Rough figures, taken from calculations and perturbed at random

approximate HSE gives the Sn-Cl pair (Sn_{Si}–Cl_{i}) in Si (remark: Sn_Si–Cl_i(+1) is lower with its parts further apart) a complex binding energy for Fermi energy at mid-gap (energy released on pairing) of -0.17 eV.
approximate HSE predicts that the Si-Y pair (Si_{Hf}–Y_{Hf}) in monoclinic HfO2 (space group P21/c) (remark: some electrons of Si_Hf–Y_Hf(-3) may be the host's own; some electrons of Si_Hf(-2) may be the host's own) has a complex binding energy for Si_{Hf}′′ + Y_{Hf}′ → (Si_{Hf}-Y_{Hf})′′′ (energy released on pairing) of 0.1 eV.
approximate HSE predicts that the Be-Fe pair (Be_{Ga}–Fe_{Ga}) in GaN has a (+/0) donor level above the valence band of 0.4 eV.
approximate HSE gives the B-vacancy pair (B_{Si}–V_{Si}) in 3C-SiC (remark: B_Si–v_Si can rearrange into a lower defect; v_Si can rearrange into a lower defect) a complex binding energy for Fermi energy at the conduction band edge (energy released on pairing) of -0.23 eV.
approximate HSE gives F on O's site next to N on O's site in HfZrO4 (space group Pc) (an ordered alloy) a (2+/0) transition level above the valence band of 1.65 eV.
approximate HSE gives the C-Y pair (C_{O}–Y_{Zr}) in baddeleyite (ZrO2) a complex binding energy for neutral defects (energy released on pairing) of 2.78 eV.